# Approximate values from a learned model

amorphous Sr0.5Hf0.5O0.91N0.39 on GaN | ML-r²SCAN with hybrid band edges (remark: a learned potential made the glass; this method failed a lab check) | conduction band discontinuity (barrier for electrons): 1.28 eV